Estimates, from a fitted model

# ML-estimated band gap [eV]; ML-estimated shear modulus [GPa]; ML-estimated thermal conductivity [W/(m K)]; ML-estimated volume per atom [Å³]; ML-estimated enthalpy of formation [eV/atom]
LaSr₂VN₄ (Pmn2₁) 2.07 42 2.9 16.8 -1.3
Rb4SrSi3Se9 2.73 10 0.53 31 -1.2
K₁₅Ta₃Sn₂Se₁₉ 2.09 8 0.63 32 -1.2
NiHf₃Cl₆ 0.98 22 1.7 22 -1.7
Bi₀.₁Sn₀.₉Te 0.16 21 2.3 32 -0.30
RbPSrO₄ 7.44 32 1.6 14.9 -3.0
Li₀.₂₃Cs₀.₇₇Br 6.77 7.9 0.52 37 -2.0
Br₆Pb₄S 2.76 10 0.38 30 -0.9
Li2Yb5Bi3O13 (P21/m) 3.42 47 2.1 13.5 -2.7
Tl₂GePbSe₄ 1.25 11 0.34 28 -0.40
Sc0.9985Mn0.0015AlO3 6.42 130 8 9.3 -3.7
AgHgSbSe3 1.20 12 0.31 25 -0.22
CsAlSe₂ 3.70 7.0 1.0 34 -1.4
CsPb₂Cl₄.₉Br₀.₁ 4.40 9 0.34 30 -1.5
Cs1.96Rb0.04CoSiO4 3.56 22 1.5 18.4 -2.3
In₀.₈₈Ga₀.₁₂As 0.49 30 8 27 -0.30
Ga₄SiSe₇ 2.52 22 1.3 24 -0.77
Li₂ZnSnTe₄ 1.08 11 2.6 30 -0.63
SnP₂O₉ 4.85 26 4.4 14.5 -1.9
HScO 4.12 72 9 10.3 -2.5
K1.7La2Rb0.3Hf3O10 5.20 72 2.5 14.8 -3.5
Sr5Ta3SbO15 4.25 66 1.5 13.4 -3.1
Li2CdC2O6 5.28 31 2.2 10.3 -1.8
K4Hg4Br3I9 2.65 6.2 0.26 40 -0.9